Machine-learning estimates, not calculations

Within surrogate r2SCAN+rVV10, cubic MgAu (110) on a cubic LaPt2 (100) substrate is found to have an ideal work of separation (W_sep) of 2.32 J m⁻². Within surrogate r2SCAN+rVV10, Pm-3n Mo3Ge(100) on P2/c InNbO4(11-1) (remark: this method failed a lab check: work of separation) is found to have an ideal work of separation (W_sep) of 1.95 J m⁻². cubic YZn (100) on a fcc Cu (110) substrate was studied in surrogate r2SCAN+rVV10, where its ideal work of separation (W_sep) equals 3.47 J m⁻². Within surrogate r2SCAN+rVV10, P6222 TaGe2(0001) on Fm-3m Co2MnSn(100) is found to have an ideal work of separation (W_sep) of 3.92 J m⁻². Within surrogate r2SCAN+rVV10, rhombohedral NaErS2 (10-14) on a rhombohedral La2GeI2 (0001) substrate is found to have an ideal work of separation (W_sep) of 0.23 J m⁻². loellingite FeAs2 (001) on an olivine-type Ca2GeO4 (010) substrate was studied in surrogate r2SCAN+rVV10, where its ideal work of separation (W_sep) equals 1.18 J m⁻². tetragonal Zr2Si (101) on an orthorhombic Ir2Si (001) substrate was studied in surrogate r2SCAN+rVV10, where its ideal work of separation (W_sep) equals 4.96 J m⁻². Within surrogate r2SCAN+rVV10, tetragonal TiAl3 (101) on a tetragonal CoPt (001) substrate is found to have an ideal work of separation (W_sep) of 4.37 J m⁻². Within surrogate r2SCAN+rVV10, monoclinic Ga2Se3 (010) on a rhombohedral NaInS2 (10-14) substrate is found to have an ideal work of separation (W_sep) of 0.53 J m⁻². Ta-terminated Ta2N (0001) (ε-Fe2N structure) covered by Ni (111) was studied in surrogate r2SCAN+rVV10 (remark: this method has passed no lab check, and failed one on pairs that react), where its separation work equals 5.64 J m⁻². Within surrogate r2SCAN+rVV10, P4/mmm FePt(101) on R-3m RbNdO2(0001) (remark: this method failed a lab check: work of separation) is found to have an ideal work of separation (W_sep) of 0.54 J m⁻². cubic BaS (100) on an olivine-type BeAl2O4 (010) substrate was studied in surrogate r2SCAN+rVV10, where its ideal work of separation (W_sep) equals 1.32 J m⁻².